Estimates, from a fitted model

# ML-estimated C12 [GPa]; ML-estimated thermal conductivity [W/(m K)]; ML-estimated melting temperature [K]
CePtIn5 | 37.9 31.5 1326
LuI2.97Br0.03 | 8.3 0.95 1223
BaGd3Au3 | 43.0 3.72 1362
Li9Ga3As8O29 | 40.1 2.98 1112
Si2Pd | 116 29.5 1178
Ge0.98Pb0.02 | 44.0 11.1 933
Ta5SiB2 | 131 29.5 3028
Ta0.59Cr0.41 | 161 32.2 2350
Tb2Zr2S7 | 54 1.08 1778
Ga11As8P3 | 54 14.3 1429
Bi1.92As2.08 | 28.5 6.4 724
Sm2MnFe2O8 | 124 2.75 1734
Rb3AlTlF7 | 22.1 0.82 905
YSn | 34.2 22.4 1866
Ti0.87V0.13 | 90 13.4 1619
ZrW2FeS9 | 31.2 3.19 1238